Machine-learning estimates for real and hypothetical materials (not simulated directly).

ML-r²SCAN run on La21Lu8B3O8 (R3m) finished: Young's modulus E = 73 GPa
ML-r²SCAN run on tetragonal Sn2Zn2Au intermetallic (P4/mbm) finished: Young's modulus E = 39.1 GPa
ML-r2SCAN+rVV10 run on monoclinic calcium tin arsenide Ca3Sn2As4 (P21/c) finished: Young's modulus E = 78 GPa
ML-r²SCAN run on tetragonal MnO8PY2 (I-4m2) finished: Young's modulus E = 147 GPa
ML-r²SCAN run on Ca2O2Ru (P4/mmm) finished: Young's modulus E = 164 GPa
ML-r²SCAN run on tetragonal Ca2Ni3RuSn4 intermetallic (P-4m2) finished: Young's modulus E = 88 GPa
ML-r2SCAN+U run on cubic lanthanum cobalt holmium oxide La2CoHoO6 (Fm-3m) finished: Young's modulus E = 229 GPa
ML-r²SCAN run on ScPdAl (Cmcm) finished: Young's modulus E = 125 GPa